Estimates from a network trained on simulations for real and hypothetical materials

Calculations on the (211) surface of Li2FeScO4 (space group Imma) with ML-r2SCAN+rVV10 yield a surface energy σ of 1.26 J/m2.
Calculations on AsLuNi (space group P63/mmc) with ML-r²SCAN yield an unscreened plasma frequency ω_p from the r²SCAN functional of 3.40 eV.
With ML-r2SCAN+rVV10, we obtain for bilayer SrHCl (remark: this method failed a lab check) an energy per unit area required to separate the layers of 0.374 J/m2.
Calculations on a-Hf–Si–C–H (9 at.% Hf, 22 at.% Si, 28 at.% C and 41 at.% H, 2.686 g/cc) with ML-r²SCAN (remark: a learned potential made the glass) yield a static dielectric constant ε_0 of 11.3.
Calculations on Cs2Li5Fe3O8 (space group P-1) with ML-r2SCAN+U yield an E_form of -1.89 eV per atom.
With ML-r2SCAN+U, we obtain for K3O3Y (space group P21/c) (T = 300 K) an isotopically pure κ_ph of 1.46 W/(m·K).
Calculations on AgAsS2Y2 (space group Cm) with ML-r2SCAN+rVV10 yield a modulus of elasticity in shear of 35.2 GPa.
Calculations on Cl6NaU (space group P-31c) with ML-r2SCAN+rVV10 yield a hole effective mass of 28.7 m0.
With ML-HSE06, we obtain for Ba2Sb7I (space group P213) an estimated band-gap energy of 1.47 eV.
With ML-r2SCAN+rVV10 with HSE06 band edges, we obtain for a Mg-for-Bi substitution in bismuth triselenide (Bi2Se3) (space group C2/m) (optimal growth conditions for forming the defect) (remark: further charges may be stable) a ΔH_f (E_F = E_VBM + E_g/2) of 0.63 eV.
Calculations on the zinc telluride (001)/Mo3Ge interface with ML-r²SCAN yield an interface energy of 1.61 J/m2.
Calculations on a vanadium-for-N substitution in Al7N8Y (space group Cm) (optimal growth conditions for forming the defect) with ML-r2SCAN with HSE06 band edges (remark: further charges may be stable) yield a ΔH_f (E_F = E_VBM + E_g/2) of 3.41 eV.